Machine-learning estimates, not calculations

Formula & Space group & Case & Theory & Remark & Result \\
\hline
hafnium dioxide & Pca2$_1$ & complex of an iodine-on-oxygen substitution and an oxygen interstitial (I$_\text{O}$–O$_\text{i}$) & ML-HSE06 & - & binding energy (positive if they attract) (I_O(-1) + O_i(-2) → I_O–O_i(-3)) 0.73 eV \\
gallium(III) arsenide & - & complex of a copper-on-gallium substitution and a germanium-on-gallium substitution (Cu$_\text{Ga}$–Ge$_\text{Ga}$) & estimated HSE06 & - & binding energy (positive if they attract) (Cu_Ga(-1) + Ge_Ga(+1) → Cu_Ga–Ge_Ga(0)) 0.35 eV \\
zinc blende ZnS & F$\bar{4}$3m & complex of a silver-on-zinc substitution and an yttrium-on-zinc substitution (Ag$_\text{Zn}$–Y$_\text{Zn}$) & ML-predicted HSE06 & - & binding energy (positive if they attract) (Ag_Zn(0) + Y_Zn(+1) → Ag_Zn–Y_Zn(+1)) 0.18 eV \\
bixbyite indium sesquioxide & Ia$\bar{3}$ & complex of a hafnium-on-indium substitution and a nickel-on-indium substitution (Hf$_\text{In}$–Ni$_\text{In}$) & surrogate HSE06 & shallow levels aren't counted & transition level above valence band (+1/0) 0.89 eV \\
wurtzite AlN & P63mc & C on N's site next to Zn on Al's site & ML-estimated HSE06 & - & binding energy (positive if they attract) (C_N(-1) + Zn_Al(-1) → C_N–Zn_Al(-2)) -0.71 eV \\
lithium metatantalate & R3c & migration of the nitrogen interstitial, rhombohedral, charge state +1 & ML-predicted r²SCAN & - & migration barrier 1.22 eV \\
SiC & F-43m & Be migration by the interstitial mechanism, 3C, charge 0 & ML-estimated r²SCAN & - & migration barrier 2.04 eV \\
monoclinic ZrO2 & P21/c & N on O's site next to S on O's site & ML-estimated HSE06 & - & binding energy (positive if they attract) (N_O(+3) + S_O(+2) → N_O–S_O(+5)) 1.39 eV \\